| compound | symmetry | method | estimated band-gap energy (incl. SOC) [eV] |
|---|---|---|---|
| SrCuBi2 | P4/nmm | ML-r2SCAN+rVV10 | 0.0 |
| hexagonal Nb4BaO11 | P6_322 | ML-r2SCAN meta-GGA | 3.2 |
| tetragonal Zn2TeS | P4_12_12 | ML-r2SCAN+rVV10 | 1.6 |
| orthorhombic Ti5Ta3 | Pbam | ML-r2SCAN meta-GGA | 0.0 |
| tetragonal Be3Sb2P4 | I-4m2 | ML-r2SCAN+rVV10 | 0.1 |
| K5BrCl4 | C2/m | ML-HSE06 hybrid DFT | 6.0 |
| rhombohedral Re2Tl2Al2Ti4O19 | R-3 | ML-r2SCAN meta-GGA | 2.2 |
| triclinic TcCuLiO3F4 | P-1 | ML-r2SCAN meta-GGA | 1.3 |